Rough figures, taken from calculations and perturbed at random

approximate r2SCAN run on ZrSiO4, Be interstitial in charge state +2, zircon-type finished: migration energy (along [0 0 1]) = 0.43 eV
approximate HSE06 run on h-BN [P63/mmc], Si on the B site beside B in place of one N atom finished: energy lowering upon pairing, B_N(-1) + Si_B(+1) → B_N–Si_B(0) = 1.66 eV
approximate HSE06 run on HfZrO4 [Pc], vacancy on the Hf site next to a H atom at an interstitial site, an ordered alloy finished: E(-1/-3) − E_VBM = 1.77 eV
approximate HSE06 run on wurtzite GaN [P63mc], complex of an In_Ga substitution and substitutional P on the N sublattice finished: fixed-charge binding energy (q = +2) = 0.36 eV